Estimated by a model fitted to DFT

Calculations on a defect pair of an interstitial chlorine atom and beryllium incorporated on the silicon sublattice in hafnon (HfSiO4) with ML-HSE (remark: shallow levels aren't counted) yield a transition level above valence band (0/-1) of 1.83 eV.

Calculations on Re on Si's site next to Sn on Si's site in alpha-quartz SiO2 (P3221) with estimated HSE (remark: shallow levels aren't counted) yield a transition level above valence band (-1/-2) of 7.15 eV.